ML estimates for known or invented materials.

With ML-r2SCAN+U, we obtain for Ru₄Re₂BaO₁₁ (#15) a Debye characteristic temperature of 470 K. Calculations on CsH₃NO₃F (#14) with ML-r2SCAN+rVV10 yield a Debye characteristic temperature of 219 K. With ML-r²SCAN, we obtain for Rh₂NiCaC (#123) a Debye characteristic temperature of 438 K. Calculations on Ag₁₈GaIn₅Zn₄Mg₂ (#139) with ML-r²SCAN yield a Debye characteristic temperature of 199 K. With ML-r2SCAN+rVV10, we obtain for BeMg₇Te₁₆ (#2) a Debye characteristic temperature of 213 K. With ML-r²SCAN, we obtain for Ga₃ZnTlTi₄Sr₂ (#42) a Debye characteristic temperature of 305 K. With ML-r²SCAN, we obtain for CuSr₂Ba₂AsS₃ (#194) a Debye characteristic temperature of 294 K. With ML-r²SCAN, we obtain for WAlB₄ (#146) a Debye characteristic temperature of 762 K. With ML-r²SCAN, we obtain for ScMg2Sn2 (Pmmn) a Debye characteristic temperature of 274 K. Calculations on AlZn₂Sc₃ (#123) with ML-r²SCAN yield a Debye characteristic temperature of 424 K. With ML-r²SCAN, we obtain for In2PdZnN (P21/m) a Debye characteristic temperature of 260 K. Calculations on Zn3(BH4)3(BO3) (Cmc21) with ML-r²SCAN yield a Debye characteristic temperature of 348 K. Calculations on Sr2Si7 (R-3m) with ML-r²SCAN yield a Debye characteristic temperature of 425 K. With ML-r²SCAN, we obtain for W₂Rb₂O₇ (#14) a Debye characteristic temperature of 305 K. Calculations on Ni₂SiV (#123) with ML-r²SCAN yield a Debye characteristic temperature of 553 K. With ML-r²SCAN, we obtain for Ga₃PtBa₄ (#25) a Debye characteristic temperature of 134 K. With ML-r²SCAN, we obtain for Al₂Zn₆La₃ (#166) a Debye characteristic temperature of 281 K. With ML-r²SCAN, we obtain for FeCo4Pt (Cmmm) a Debye characteristic temperature of 418 K. Calculations on TaZrBi₃O₉ (#160) with ML-r²SCAN yield a Debye characteristic temperature of 316 K. Calculations on Ga₉Pt₁₃ (#12) with ML-r²SCAN yield a Debye characteristic temperature of 249 K. Calculations on Ca₄SbAsO (#107) with ML-r2SCAN+rVV10 yield a Debye characteristic temperature of 376 K. With ML-r²SCAN, we obtain for Sc3ZrN (C2/m) a Debye characteristic temperature of 425 K. With ML-r²SCAN, we obtain for antiperovskite InLa₃C a Debye characteristic temperature of 265 K. With ML-r²SCAN, we obtain for Sr2GaSn (Amm2) a Debye characteristic temperature of 248 K. Calculations on Sr2TaNi2Sn4Rh (P-4m2) with ML-r²SCAN yield a Debye characteristic temperature of 243 K. With ML-r2SCAN+U, we obtain for MnCs₅O₄ (#31) a Debye characteristic temperature of 154 K. With ML-r²SCAN, we obtain for Ga₈Zn₂Au (#12) a Debye characteristic temperature of 199 K. Calculations on Zn₃Rh₄Co₂ (#12) with ML-r²SCAN yield a Debye characteristic temperature of 375 K. With ML-r²SCAN, we obtain for RhPt₂IrTa₁₂ (#1) a Debye characteristic temperature of 329 K. With ML-r²SCAN, we obtain for Al₈Cu₆Mg (#148) a Debye characteristic temperature of 510 K. Calculations on PdIr₃Zn₂Si₄ (#115) with ML-r²SCAN yield a Debye characteristic temperature of 293 K. With ML-r2SCAN+rVV10, we obtain for In₂LaS₄ (#74) a Debye characteristic temperature of 194 K.